Estimated by a model fitted to DFT

| formula | method | remark | work of separation [J/m²] |
|---|---|---|---|
| V₂GaC (0001) [P6₃/mmc] on a GaF₃ (10-14) [R-3c] substrate | ML-estimated r2SCAN+rVV10 | this method failed a lab check: work of separation | 2.6 |
| FeAl₃Si₂ (001) [Pbcn] on a TiNiSn (110) [F-43m] substrate | ML-estimated r2SCAN+rVV10 | this method failed a lab check: work of separation | 2.9 |
| TcP₃ (100) [Pnma] on an AgAlO₂ (11-20) [P6₃/mmc] substrate | ML-estimated r2SCAN+rVV10 | - | 0.8 |
| NiFe₂O₄ (100) [Imma] [spinel (110)] on a CoCr₂O₄ (110) [Fd-3m] substrate | ML-estimated r2SCAN+rVV10 | - | 3.9 |
| Cu₃Sn (001) [Pmmn] on a Mo₂B (001) [I4/mcm] substrate | ML-estimated r2SCAN+rVV10 | - | 3.3 |
| Mo₃Si (100) [Pm-3n] on a BaBr₂ (100) [Pnma] substrate | ML-estimated r2SCAN+rVV10 | this method failed a lab check: work of separation | 0.9 |
| R-3 Pd20Te7(11-20) on Fm-3m PbTe(110) | ML-estimated r2SCAN+rVV10 | this method failed a lab check: work of separation | 1.2 |
| ScN (100) [Fm-3m] on a CaCl₂ (010) [Pnnm] substrate | ML-estimated r2SCAN+rVV10 | - | 0.3 |
| Pm-3m ScAl3(100) on I41/amd HfSiO4(110) | ML-estimated r2SCAN+rVV10 | this method failed a lab check: work of separation | 1.2 |
| P4/mmm Sr2Nb5O9(001) on P-4m2 InGaSb2(001) [zincblende (100)] | ML-estimated r2SCAN+rVV10 | this method failed a lab check: work of separation | 1.1 |
| Cmcm TaB(001) on Pnma PtSi(100) | ML-estimated r2SCAN+rVV10 | - | 3.9 |
| SrS (100) [Fm-3m] on a CdCN₂ (11-20) [R-3m] substrate | ML-estimated r2SCAN+rVV10 | - | 0.6 |
| R-3c TeO3(01-12) on P2/c InNbO4(010) | ML-estimated r2SCAN+rVV10 | - | 1.8 |
| LaZn₅ (10-10) [P6/mmm] on a SrHg (100) [Pm-3m] substrate | ML-estimated r2SCAN+rVV10 | - | 1.9 |
| Au(001) on ZnTiO3(10−14) (ilmenite structure) | ML-estimated r2SCAN+rVV10 | this method failed a lab check: a work of adhesion's change between two substrates | 0.8 |
| V₃Sn (100) [Pm-3n] on an Os (0001) [P6₃/mmc] substrate | ML-estimated r2SCAN+rVV10 | - | 4.7 |
| YP (100) [Fm-3m] on a Ta (111) [Im-3m] substrate | ML-estimated r2SCAN+rVV10 | - | 2.6 |
| TaMoN (001) [P4/nmm] on a LiAlSi (100) [F-43m] substrate | ML-estimated r2SCAN+rVV10 | this method failed a lab check: work of separation | 1.7 |
| YSi₂ (10-10) [P6/mmm] on a ZrRu (111) [Pm-3m] substrate | ML-estimated r2SCAN+rVV10 | - | 4.6 |
| BiVO₄ (11-1) [C2/c] on a K₂SnCl₆ (100) [Fm-3m] substrate | ML-estimated r2SCAN+rVV10 | - | 0.3 |
| V₃B₂ (110) [P4/mbm] on a NbN (100) [Fm-3m] substrate | ML-estimated r2SCAN+rVV10 | - | 3.9 |
| VIr₃ (111) [Pm-3m] on a ScRh₃ (111) [Pm-3m] substrate | ML-estimated r2SCAN+rVV10 | - | 5.6 |
| Hf₅Te₄ (110) [I4/m] on a GaSe (0001) [P-6m2] substrate | ML-estimated r2SCAN+rVV10 | this method failed a lab check: work of separation | 0.4 |
| Ti₅Se₄ (100) [I4/m] on a V₃Si (100) [Pm-3n] substrate | ML-estimated r2SCAN+rVV10 | - | 1.9 |